{"compound": "interface of InP with In0.0625Al0.9375As0.8125Sb0.1875, (001) orientation, at the in-plane lattice constant of InAs0.75P0.25", "method": "ML-HSE06 + SOC", "remark": "this method failed a lab check", "conduction band step from InP to In0.0625Al0.9375As0.8125Sb0.1875 [eV]": 0.5}
{"compound": "glassy (SiO2)0.611(Ta2O5)0.292(P2O5)0.097", "method": "ML-r²SCAN with HSE06's shift", "remark": "a learned potential made the glass; this method failed a lab check", "estimated Tauc bandgap Eg [eV]": 5.1}
{"compound": "amorphous La60Ta16Sn13Zr11 oxide", "method": "ML-r²SCAN+rVV10", "remark": "a learned potential made the glass", "energy of formation ΔEf [eV/atom]": -3.4}
{"compound": "Mg4Si7O18", "space_group": "No. 66", "method": "ML-HSE06 hybrid DFT", "ε∞": 2.2}
{"compound": "amorphous Zr0.2Ti0.8O2 in contact with 1L-WS2", "method": "ML-r²SCAN with hybrid band edges", "remark": "a learned potential made the glass; this method failed a lab check", "conduction-band offset ΔEc (Ti0.8Zr0.2O2 minus WS2) [eV]": 0.2}
{"compound": "HfCdSrO4", "space_group": "No. 62", "method": "an ML model of a calculation of effective masses (r²SCAN on HSE06's structure, without spin-orbit coupling)", "⟨mh*⟩ [m₀]": 2.5}
{"compound": "glassy (Y2O3)0.399(SiO2)0.601", "method": "ML-HSE06 hybrid DFT", "remark": "a learned potential made the glass", "estimated Eg (with band tails) [eV]": 5.6}
{"compound": "Ca4TeSe3", "space_group": "No. 71", "system": "diffusion of interstitial selenium, path: the easiest", "method": "ML-HSE06 on a learned potential's paths", "migration barrier Em [eV]": 0.3}
{"compound": "Ni2K3SbO6", "space_group": "No. 193", "method": "ML-r²SCAN+U+rVV10", "estimated energy gap [eV]": 3.3}
{"compound": "Ir2Sn2Co2InMn", "space_group": "No. 14", "method": "ML-r2SCAN meta-GGA", "bulk elastic modulus [GPa]": 161}
{"compound": "Sn3Pd4La2P", "space_group": "No. 115", "method": "ML-r2SCAN meta-GGA", "intraband plasma frequency [eV]": 4.1}
{"compound": "glassy Si27Te73 (at.%)", "method": "ML-r²SCAN+D3", "remark": "a learned potential made the glass", "per-atom formation energy [eV/atom]": 0.0}
{"compound": "ZnLa2GeN4(1 1 0) surface", "space_group": "No. 31", "system": "from the bulk band edges", "method": "ML-HSE06 hybrid DFT", "E_vac − E_VBM [eV]": 3.2}
{"compound": "Ga3SnSe4O2", "space_group": "P2/m", "system": "(110) surface", "method": "ML-r2SCAN meta-GGA", "WF [eV]": 5.3}
{"compound": "TlFe(CO3)(SO3)", "space_group": "R3", "system": "(10-17) surface", "method": "ML-r²SCAN+U+rVV10", "γ_surf [J/m2]": 0.4}
{"compound": "Eu3As2S8", "space_group": "R-3c", "method": "ML-r²SCAN+rVV10", "estimated energy gap [eV]": 0.0}
{"compound": "ZrW2O8(1 0 0) surface", "space_group": "No. 227", "method": "ML-r2SCAN meta-GGA", "E_vac − E_VBM [eV]": 8.5}
{"compound": "NaInGe", "space_group": "F-43m", "system": "(110) surface", "method": "ML-r2SCAN meta-GGA", "WF [eV]": 3.3}
{"compound": "amorphous Be0.7Hf0.3O1.3 in contact with 1L-MoS2", "method": "ML-r²SCAN with hybrid band edges", "remark": "a learned potential made the glass; this method failed a lab check", "conduction-band offset ΔEc (Be0.7Hf0.3O1.3 minus MoS2) [eV]": 3.1}
{"compound": "Ti16ZrMg15O48", "space_group": "No. 146", "method": "ML-r2SCAN meta-GGA", "G [GPa]": 89}
{"compound": "Pb2GeBr8", "space_group": "No. 12", "method": "ML-r2SCAN meta-GGA", "remark": "without LO-TO splitting", "highest-frequency Γ mode without LO–TO splitting [cm⁻¹]": 234}
{"compound": "AlGa7O12", "space_group": "No. 2", "system": "sodium interstitial", "method": "an ML model of the study of a defect (r²SCAN, against HSE06's band edges)", "remark": "further charges may be stable", "energy of formation of the defect with the Fermi energy at the gap centre, in the growth limit that favours it [eV]": 1.8}
{"compound": "P-3m1 PdTe2(0001) on P63/mmc Hf(10-10)", "method": "ML-r²SCAN+rVV10", "remark": "this method failed a lab check", "work of separation per unit area [J/m2]": 2.9}
{"compound": "Gd7SiIrO8", "space_group": "No. 156", "method": "ML-HSE06 hybrid DFT", "ε∞": 7.0}
{"compound": "Hf5ScN6", "space_group": "No. 12", "method": "ML-DFT (PBEsol)", "G [GPa]": 178}
{"compound": "Fe8Ge8Ir9Pd3", "space_group": "No. 11", "method": "ML-r2SCAN meta-GGA", "estimated energy gap [eV]": 0.0}
{"compound": "ZnSe0.9375Te0.0625/AlP on GaP(001)", "method": "ML-HSE06 + SOC", "remark": "this method failed a lab check", "conduction band step from ZnSe0.9375Te0.0625 to AlP [eV]": -0.4}
{"compound": "glassy Si0.86Ti0.14O0.286N1.143", "method": "ML-r²SCAN+rVV10", "remark": "a learned potential made the glass", "E [GPa]": 204}
{"compound": "Sn3In3Au4", "space_group": "No. 156", "method": "ML-r2SCAN meta-GGA", "G [GPa]": 17}
{"compound": "CrCs2Te4", "space_group": "No. 62", "method": "ML-r²SCAN+rVV10", "average electron effective mass [m₀]": 1.0}
{"compound": "InLiSeS", "space_group": "No. 26", "system": "arsenic dopant on a selenium site, growth conditions giving the lowest defect formation energy", "method": "ML-r²SCAN+rVV10 with HSE06 band edges", "remark": "further charges may be stable", "E_form (EF at midgap) [eV]": 1.2}
{"compound": "NbY2O5", "space_group": "No. 12", "method": "ML-r2SCAN meta-GGA", "static dielectric constant": 19}